ML-r2SCAN meta-GGA predicts that a-HfSiO4 with a crystalline W3HfN4 overlayer (remark: a learned potential made the glass) has an unrelaxed interfacial separation energy per unit area of 0.91 J m⁻².
ML-r2SCAN meta-GGA gives a-HfSiO4 with a crystalline HfNbN2 overlayer (remark: a learned potential made the glass) an unrelaxed interfacial separation energy per unit area of 0.69 J m⁻².
ML-r2SCAN meta-GGA predicts that a-ZrO2 with a Lu3Au overlayer (remark: a learned potential made the glass) has an unrelaxed interfacial separation energy per unit area of 4.55 J m⁻².
ML-r2SCAN meta-GGA predicts that crystalline W3Ta on amorphous ZrO2 with 4.5 O/nm² between them (remark: a learned potential made the glass) has an unrelaxed interfacial separation energy per unit area of 3.53 J m⁻².
ML-r2SCAN meta-GGA gives a-HfO2 with a crystalline ZnW overlayer (remark: a learned potential made the glass) an unrelaxed interfacial separation energy per unit area of 2.36 J m⁻².
ML-r2SCAN meta-GGA gives a-ZrO2 with a largely disordered AlIr overlayer, with 7 interfacial O atoms per nm² (remark: a learned potential made the glass) an unrelaxed interfacial separation energy per unit area of 4.11 J m⁻².
ML-r2SCAN meta-GGA gives a-SiO2 with a crystalline Hf3MoN4 overlayer (remark: a learned potential made the glass) an unrelaxed interfacial separation energy per unit area of 0.62 J m⁻².
ML-r2SCAN meta-GGA gives a-HfO2 with a largely disordered Al3Hf overlayer (remark: a learned potential made the glass) an unrelaxed interfacial separation energy per unit area of 2.32 J m⁻².
ML-r2SCAN meta-GGA predicts that a-Al2O3 with a Bi3Pb overlayer (remark: a learned potential made the glass) has an unrelaxed interfacial separation energy per unit area of 0.23 J m⁻².
ML-r2SCAN meta-GGA gives a-HfSiO4 with a Pb3Ru overlayer, with 2 interfacial O atoms per nm² (remark: a learned potential made the glass) an unrelaxed interfacial separation energy per unit area of 0.71 J m⁻².
ML-r2SCAN meta-GGA gives a-ZrO2 with a Ti3Co overlayer (remark: a learned potential made the glass) an unrelaxed interfacial separation energy per unit area of 4.21 J m⁻².
ML-r2SCAN meta-GGA predicts that a-HfO2 with a largely disordered Sc3Ni overlayer, with 2 interfacial O atoms per nm² (remark: a learned potential made the glass) has an unrelaxed interfacial separation energy per unit area of 4.31 J m⁻².